Calculated results with some random noise added

[approximate HSE06] α-Al2O3, complex of C replacing an Al atom and a Ga atom occupying an Al site: transition level for +2/+1 relative to the VBM = 0.29 eV